# Predictions of a model fitted to DFT for real and hypothetical materials (not first-principles results)

PtInSn(331) surface in F-43m, No. 216
functional: ML-r²SCAN+rVV10
surface formation energy: 1.11 J m-2

LiCu2SbS4 in I-42m, No. 121, vacant Cu site
functional: ML-HSE06
remark: further charges may be stable
(0/-) defect level above the top of the valence band: 0.07 eV

Mg7ZnO8 in P4/mmm, Mg migration by the vacancy mechanism, charge: 2, path: the easiest
functional: ML-HSE06 on a learned potential's paths
migration energy: 1.91 eV

glassy Si0.59B0.17Ca0.13Zn0.11O1.675
functional: ML-r2SCAN
remark: a learned potential made the glass
static relative permittivity: 5.63

Mg3Sn deposited on a-ZrO2
functional: ML-r2SCAN
remark: a learned potential made the glass
unrelaxed work of adhesion: 1.93 J m-2

Zr3Cr3B3H2(010) surface in Pmmn, No. 59
functional: ML-r2SCAN
E_vac − EF: 3.58 eV

InxAl1−xAs (x = 0.75)/HgxMg1−xS (x = 0.125) heterojunction on ZnSe(110)
functional: ML-HSE06 + SOC
remark: this method failed a lab check
conduction-band offset (Hg0.125Mg0.875S minus In0.75Al0.25As): 0.29 eV

Lu2Sc2O3Se2S2 in P-1, No. 2
functional: ML-r²SCANh
predicted band gap Eg: 1.88 eV